Q: What does ML-HSE06 with spin–orbit coupling give for the AlSb0.1875P0.8125/Ga0.875In0.125As interface on In0.1875Ga0.8125As(110) (remark: this method failed a lab check)?
A: The valence band step from the second layer to the first layer is -0.4 eV.

Q: What does ML-r2SCAN meta-GGA give for Mg2CoRuP2 (space group Ibam)?
A: The plasma frequency is 2.8 eV.

Q: What does ML-r²SCAN+rVV10 give for amorphous Ta59Hf31Si10 oxide (remark: a learned potential made the glass)?
A: The energy of formation ΔE_f is -3.2 eV/atom.

Q: What does ML-HSE06 with spin-orbit coupling where it matters, over all directions give for the radium indium sulfide Ra4In6S13 (space group Iba2, No. 45)?
A: The effective mass of electrons is 0.3 m_0.

Q: What does ML-r2SCAN meta-GGA give for the (0001) surface of Ni26Rh2Pd6Al43Zn (space group P3)?
A: The γ_surf is 1.6 J m-2.

Task: estimate the ML-r²SCAN+U and HSE06 result for the rubidium nickel fluoride RbNiF3 (space group Pm-3m, No. 221).
Answer: high-frequency dielectric constant 2.4

Q: What does ML-r²SCAN+rVV10 give for the lanthanum bismuth arsenide La10Bi3As3 (space group P-62m, No. 189)?
A: The plasma frequency is 2.1 eV.

Task: estimate the ML-r2SCAN meta-GGA result for the terbium gold silicide TbAu2Si (space group Pnma, No. 62) (remark: 4f levels left out).
Answer: predicted E_g 0.0 eV